Compound	Functional	Remark	low-frequency dielectric constant
amorphous Hf0.77Si0.11Y0.12OxNy (N/(N+O) = 0.2)	ML-r2SCAN meta-GGA	a learned potential made the glass	19
amorphous Bi74Y14Fe12 oxide	ML-r2SCAN meta-GGA	a learned potential made the glass	23